Surrogate-model predictions

## LaAlO3, Be(i) in the +2 charge state, rhombohedral
ML-predicted HSE06 results
long-range migration barrier: 1.32 eV

## m-HfO$_2$, lithium in an interstitial position complexed with vanadium in an interstitial position
ML-predicted HSE06 results
remark: shallow levels aren't counted
(1+/0) thermodynamic transition level below the conduction band edge: 1.18 eV

## diamond-cubic Ge (Fd-3m), complex of the Co_Ge substitutional defect and Ru occupying one Ge site at nearest-neighbour separation
surrogate HSE06 results
neutral complex dissociation energy: 0.86 eV

## α-quartz SiO2, Fe occupying one Si site in the first coordination shell of an interstitial K atom
ML-estimated HSE06 results
remark: shallow levels aren't counted
transition level below conduction band (0/-2): 0.58 eV

## zinc-blende InP, Sb on In's site next to Zn on In's site
ML-predicted HSE06 results
binding energy (positive if they attract) (between neutral defects): 1.68 eV

## HfZrO4 (Pc), complex of a Ga atom occupying a Hf site and S at an O site, an ordered alloy
ML-HSE06 results
binding energy (positive if they attract) (Ga_Hf(-1) + S_O(+6) → Ga_Hf–S_O(+5)): 3.08 eV

## hafnon, HfSiO4, La-on-Hf substitution next to the In_Hf substitutional defect
estimated HSE06 results
defect-pair binding energy for In_Hf(0) + La_Hf(+1) → In_Hf–La_Hf(+1): 0.22 eV

## cubic Y2O3, Nb_Y substitutional defect immediately neighbouring Ga on the Y sublattice
ML-HSE06 results
remark: shallow levels aren't counted
-1/-2 level, VBM-referenced: 5.01 eV

## InGaZnO4 (P2/m), nearest-neighbor pair of a Sr_In substitution and In at a Ga site, an ordered alloy
estimated HSE06 results
remark: shallow levels aren't counted
0/-1 ionization level above the VBM: 0.5 eV

## α-SnO (P4/nmm), nearest-neighbor pair of Fe on the Sn site and an Al_Sn substitution
surrogate HSE06 results
remark: shallow levels aren't counted
ε(+1/0) referenced to the valence band edge: 0.26 eV

## rutile SnO2, first-neighbour pair formed by the C-on-O substitution and an interstitial Fe atom
ML-HSE06 results
remark: shallow levels aren't counted
energy of the +2/+1 transition above the valence band top: 1.98 eV

## zinc-blende AlAs, W_Al substitution beside Mo in place of one Al atom
ML-predicted HSE06 results
remark: shallow levels aren't counted
ε(+1/0) − E_V: 1.22 eV